ZrCr2 on diamond(110) was studied in ML-r2SCAN meta-GGA, where its energy per unit interface area equals 3.11 J/m2.

Within ML-r2SCAN meta-GGA, Sr/BAs (001) is found to have an energy per unit interface area of -1.97 J/m2.

Er3Si5 on 6H-SiC(0001) was studied in ML-r2SCAN meta-GGA, where its energy per unit interface area equals 1.35 J/m2.

Within ML-r2SCAN meta-GGA, Mo3Ga/CdSe (0001) is found to have an energy per unit interface area of 1.29 J/m2.